Neural-network predictions for materials that may not exist:

ML-DFT-r2SCAN predicts that the (0001) facet of ThYO3I (space group P-3m1, no. 164) has an ionization energy of 6.65 eV.
ML-DFT-r2SCAN predicts that the (001) facet of Ca2GeTe4 (space group Pnma, no. 62) has an ionization energy of 5.44 eV.
ML-DFT-r2SCAN gives the (001) facet of CuGe2F10 (space group C2/m, no. 12) an ionization energy of 9.07 eV.
ML-DFT-r2SCAN predicts that the (010) facet of SnCd2Se4 (space group Pbam, no. 55) has an ionization energy of 5.80 eV.